| Compound | Symmetry | Method | Band gap E_g neglecting spin-orbit coupling (r2SCAN) [eV] |
|---|---|---|---|
| EuYCuSeS2 | Cm | ML-r²SCAN | 0.26 |
| AgK5S3 | C2/c, #15 | ML-r²SCAN | 2.16 |
| Au2Rb2P2S6 | C2/m, #12 | ML-r²SCAN | 1.86 |
| SrLiCsAs2O7 | P21/c, #14 | ML-r²SCAN | 4.62 |